Rough figures, taken from calculations and perturbed at random

compound & symmetry & system & method & binding energy (positive if they attract) (between neutral defects) [eV] \\
\hline
zinc-blende ZnSe & F-43m & vacancy of Se next to a vacancy of Zn & approximate HSE & 3.44 \\